These calculated values have been blurred a little, so none is exact

diamond-cubic Ge (space group Fd-3m), Sn on Ge's site next to a vacancy of Ge by approximate HSE → binding energy of the complex (EF at the VBM, positive if bound) 0.53 eV
HfO2 (space group Pca21), La on Hf's site next to N on O's site by approximate HSE → binding energy of the complex (La_{Hf} (q = -1) + N_{O} (q = +2) → (La_{Hf}–N_{O}) (q = +1), positive if bound) 0.81 eV
zinc blende Si0.5Ge0.5, Ga-on-Si substitution adjacent to a Sb-on-Si substitution, modeled as an ordered alloy by approximate HSE → binding energy of the complex (Ga_{Si} (q = -1) + Sb_{Si} (q = +1) → (Ga_{Si}–Sb_{Si}) (q = 0), positive if bound) 0.09 eV
IGZO (InGaZnO4) (space group P2/m), Al-on-Zn substitution adjacent to a Zn vacancy, modeled as an ordered alloy by approximate HSE (remark: the host may rearrange around Al_Zn–v_Zn(+2); a lower state of Al_Zn–v_Zn(+2) may be missing; the host may rearrange around v_Zn(+1); a lower state of v_Zn(+1) may be missing) → binding energy of the complex (EF at the VBM, positive if bound) 0.27 eV
α-quartz SiO2 (space group P3221), S on O's site next to a vacancy of O by approximate HSE → binding energy of the complex (neutral defects, positive if bound) 0.18 eV
zinc-blende InP (space group F-43m), N on P's site next to a vacancy of In by approximate HSE (remark: N_P–v_In(+3) can rearrange into a lower defect; the host may rearrange around N_P–v_In(+3); N_P–v_In can rearrange into a lower defect; v_In(0) can rearrange into a lower defect; the host may rearrange around v_In(0); v_In can rearrange into a lower defect) → binding energy of the complex (N_{P} (q = 0) + V_{In} (q = 0) + 3 h⁺ → (N_{P}–V_{In}) (q = +3), positive if bound) 2.21 eV
diamond cubic silicon, substitutional Sn impurity adjacent to a native Si interstitial by approximate HSE → binding energy of the complex (neutral defects, positive if bound) 0 eV
wurtzite beryllia, B-on-Be substitution adjacent to an O vacancy by approximate HSE (remark: B_Be–v_O can rearrange into a lower defect) → binding energy of the complex (B_{Be} (q = -1) + V_{O} (q = 0) → (B_{Be}–V_{O}) (q = -1), positive if bound) 1.56 eV
wurtzite gallium(III) nitride, O-on-N substitution adjacent to a N vacancy by approximate HSE → binding energy of the complex (neutral defects, positive if bound) 1.02 eV
cubic boron nitride, O-on-N substitution adjacent to a S-on-N substitution by approximate HSE → binding energy of the complex (EF at the VBM, positive if bound) -0.46 eV
tetragonal rutile stannic oxide, Sb-on-Sn substitution adjacent to an O vacancy by approximate HSE → binding energy of the complex (EF at the VBM, positive if bound) -1.08 eV
w-aluminum nitride, B-on-Al substitution adjacent to an Y-on-Al substitution by approximate HSE → binding energy of the complex (B_{Al} (q = 0) + Y_{Al} (q = 0) → (B_{Al}–Y_{Al}) (q = 0), positive if bound) 0.35 eV